Estimates for ideal, clean interfaces

compound, functional, remark, work of separation [J/m²]
cubic iridium(100) on a monoclinic zirconia(11-1) substrate, surrogate r2SCAN+rVV10, this method failed a lab check: work of separation, 1.64